# Surrogate-model predictions for possibly hypothetical materials

## YAlPbO4 (C2/m)
ML-r2SCAN results
average electron effective mass: 0.7 mₑ

## La2Sc4O9 (C2/m), interstitial Sc diffusion, ion charge: 2, path: the easiest
ML-HSE06 on a learned potential's paths results
activation barrier for hopping: 1.8 eV

## FrAs4O6At (P6/mmm)
ML-r2SCAN+U results
predicted electronic band gap: 2.8 eV

## Bi4Ge (310) (I4/m)
ML-r2SCAN results
vacuum work function: 4.1 eV